# Predictions of a model fitted to DFT for materials that may not exist (not calculations)

Calculations on copper zinc oxide (CuZnO2) (space group #33) with ML-r2SCAN+U yield a bulk elastic modulus of 142 GPa.
With ML-r2SCAN meta-GGA, we obtain for the Mn-Sn-Ir-Rh compound Mn9Sn3Ir4Rh8 (space group #139) a bulk elastic modulus of 189 GPa.
Calculations on the Ag-Zn-In compound Ag2ZnIn (space group #63) with ML-r2SCAN meta-GGA yield a bulk elastic modulus of 83 GPa.
Calculations on AgMg2InS4 (space group I-42m) with ML-DFT (PBEsol) yield a bulk elastic modulus of 59 GPa.